formula & symmetry & functional & remark & result \\
\hline
Mg$_7$ZnTe$_8$ & F$\bar{4}$3m & ML-HSE06 & - & predicted band gap 2.92 eV \\
CaBiFeTiO$_6$ & R3 & ML-r2SCAN+U & - & electron band mass 11.0 m_e \\
LiLaScCoMn$_2$O$_8$ & Cmc2$_1$ & ML-r2SCAN+U & - & shear modulus 71 GPa \\
amorphous Ge–Si–As–Te (13 at.% Ge, 14 at.% Si, 12 at.% As and 61 at.% Te) & - & ML-r2SCAN+D3 & a learned potential made the glass & predicted E$_g$ (without band tails) 1.09 eV \\
Bi(01$\bar{1}$2)/ML Bi$_2$Te$_3$ junction & - & ML-r2SCAN+rVV10 with HSE06 band edges & this method failed a lab check & electron Schottky barrier -0.65 eV \\
orthorhombic SrZrO$_3$(010) with a fcc Cu(100) overlayer & - & ML-r2SCAN+rVV10 with HSE06 band edges & this method failed a lab check & electron Schottky barrier 1.72 eV \\
junction between In$_{0.3125}$Al$_{0.6875}$As$_{0.625}$P$_{0.375}$ and Ge$_{0.84375}$Si$_{0.15625}$ on a (110) In$_{0.125}$Ga$_{0.875}$P substrate & - & ML-HSE06 + SOC & this method failed a lab check & hole barrier from In$_{0.3125}$Al$_{0.6875}$As$_{0.625}$P$_{0.375}$ into Si$_{0.15625}$Ge$_{0.84375}$ -0.92 eV \\
junction between Si and Ge$_{0.84375}$Si$_{0.15625}$ on a (001) Si$_{0.25}$Ge$_{0.75}$ substrate & - & ML-HSE06 + SOC & this method failed a lab check & hole barrier from Si into Si$_{0.15625}$Ge$_{0.84375}$ -0.49 eV \\